A fitted model's guesses for known or invented materials (not simulated directly)

compound  space group  theory  width of hyperbolic range [eV]
La2Au4GaAl  P-4m2  ML-r2SCAN meta-GGA  0.000
orthorhombic RhPt3Sn  Cmcm  ML-r2SCAN meta-GGA  0.000
rhombohedral Ir3Se8  R-3  ML-r2SCAN meta-GGA  0.138
orthorhombic CaYScBiSe4  Pmm2  ML-r2SCAN meta-GGA  0.938